# Surrogate-model predictions for known or invented materials (not first-principles results)

We ran ML-r2SCAN, quasi-harmonic to first order on CrReB₄ (Pmma, #51) and found that its r²SCAN orientation-averaged coefficient of linear thermal expansion at 300 K is 4.6 ×10⁻⁶ K⁻¹.
We ran ML-r2SCAN, quasi-harmonic to first order on Nb₂Rh₅IrB (I4mm, #107) and found that its r²SCAN orientation-averaged coefficient of linear thermal expansion at 300 K is 7.3 ×10⁻⁶ K⁻¹.
We ran ML-r2SCAN, quasi-harmonic to first order on AcCuW₂O₈ (P-1, #2) and found that its r²SCAN orientation-averaged coefficient of linear thermal expansion at 300 K is 5.1 ×10⁻⁶ K⁻¹.
When Lu₂ICl₅ (F222, #22) is calculated with ML-r2SCAN, quasi-harmonic to first order, the r²SCAN orientation-averaged coefficient of linear thermal expansion at 300 K is 21.1 ×10⁻⁶ K⁻¹.
We ran ML-r2SCAN+rVV10, quasi-harmonic to first order on Hf₃Ni₃Sb₂As₂ (Cm, #8) and found that its r²SCAN orientation-averaged coefficient of linear thermal expansion at 300 K is 8.8 ×10⁻⁶ K⁻¹.
When Mn₃Co₂₀B₆ (Fm-3m, #225) is calculated with ML-DFT (r2SCAN), the direction-averaged coefficient of linear thermal expansion (CLTE) at 300 K is 12.3 ×10⁻⁶ K⁻¹.
We ran ML-r2SCAN, quasi-harmonic to first order on La2VN2 (C2/m) and found that its r²SCAN orientation-averaged coefficient of linear thermal expansion at 300 K is 7.5 ×10⁻⁶ K⁻¹.
When half-Heusler DyPdBi is calculated with ML-r2SCAN, quasi-harmonic to first order, the r²SCAN orientation-averaged coefficient of linear thermal expansion at 300 K is 11.2 ×10⁻⁶ K⁻¹.
When Sc2HfN3 (I4/mmm) is calculated with ML-r2SCAN, quasi-harmonic to first order, the r²SCAN orientation-averaged coefficient of linear thermal expansion at 300 K is 6.7 ×10⁻⁶ K⁻¹.
When La₉Hf₂Ni₁₈Ge₁₂ (P4/mmm, #123) is calculated with ML-r2SCAN, quasi-harmonic to first order, the r²SCAN orientation-averaged coefficient of linear thermal expansion at 300 K is 12.9 ×10⁻⁶ K⁻¹.
When Ce4Zr8Ni3S24 (C2/m) is calculated with ML-DFT (r2SCAN), the direction-averaged coefficient of linear thermal expansion (CLTE) at 300 K is 11.1 ×10⁻⁶ K⁻¹.
When CuGe (Pm-3m, #221) is calculated with ML-DFT (r2SCAN), the direction-averaged coefficient of linear thermal expansion (CLTE) at 300 K is 23.7 ×10⁻⁶ K⁻¹.